C7H4N2P2 (space group P-1, No. 2) | ML-r2SCAN+rVV10 | bulk modulus B_0 13.8 GPa
Pb(111) bonded to calcite-structured MgCO3(10−14) | ML-r2SCAN+rVV10 with HSE06 band edges | Schottky barrier height for electrons 2.42 eV
Co57Hf9B24P10 metallic glass | ML-DFT (r2SCAN) (remark: a learned potential made the glass; the modulus is about 15% above a fully relaxed glass's) | Young's modulus (Y) 192 GPa
Zr4TaTi3V12P16 (space group I4/m), (210) surface | ML-RPBE | energy of adsorption of CO (GGA-RPBE) -1.78 eV
Sr2Y2O2Te3 (31-2) (space group C2/m, No. 12) | ML-DFT (r2SCAN) | ionization energy 4.55 eV
Cs4Li2TaNbS8 (space group Fddd, No. 70) | ML-r2SCAN and r2SCAN+rVV10 | optical permittivity ε_opt 3.66
AgV4S8 (space group Pm, No. 6) | ML-DFT (PBEsol) | bulk resistivity at room temperature 201 uOhm cm
Li8HgTe4 (space group P4/mmm, No. 123) | ML-DFT (r2SCAN) | optical dielectric constant calculated with r2SCAN 5.74
MgCdAs4 (310) (space group F222, No. 22), from the bulk band edges | ML-hybrid DFT (HSE06) | ionization energy 5.41 eV
zirconium(IV) oxide (ZrO2) (space group Pn-3m, No. 224), (111)-oriented surface | ML-DFT (r2SCAN) | surface energy per unit area 0.84 J/m²
amorphous Hf89Mo11 oxynitride with 36% N | ML-r2SCAN+rVV10 (remark: a learned potential made the glass) | E_form -2.84 eV atom⁻¹
Rh2P(111) on a CrN(100) substrate | ML-r2SCAN+rVV10 (remark: this method failed a lab check) | work of separation 2.16 J/m²
Fm-3m GeTe(110) on Ia-3 Lu2O3(100) | ML-r2SCAN+rVV10 with HSE06 band edges | ΔE_v (film relative to the substrate) 3.67 eV
amorphous 53.8ZnO·29.2GeO2·12.9Ga2O3·4.1Na2O | ML-r2SCAN+rVV10 (remark: a learned potential made the glass) | E_form -1.75 eV atom⁻¹
Si6Fe23 (space group Fm-3m, No. 225) | ML-DFT (r2SCAN) | bulk modulus B_0 172 GPa
MgZnTiO4 (110) (space group Imma, No. 74), from the bulk band edges | ML-hybrid DFT (HSE06) | ionization energy 6.94 eV